Estimates, from a fitted model

compound | ML-estimated band gap [eV]
NaAg5Se3 (sodium silver selenide) is 0.76
InCo0.02Ga0.98Zn2O5 is 3.1
Y3HoSe6 (yttrium holmium selenide) is 1.6
CsPbBr0.32Cl2.68 (Pnma) is 2.8
Ce4InSbS9 is 1.9
In1.01Cu0.23Se2.77 is 1.2
CeO6 (cerium oxide) is 2.3
RbGaS3 is 2.8
CsP(HS2)2 is 3.8
Cs2NaIn0.7Al0.3Cl6 is 5.1
Na4GeH32S4O16 is 4.4
Ba3Nd3YbO9 (barium neodymium ytterbium oxide) is 4.0
Cu3VS3.8Se0.2 (P-43m) is 1.4
Cs2Hg8In12Se25Te2 is 1.4
Rb2Mo3WO13 is 3.0
WSn2Ca4S8Se2 is 1.7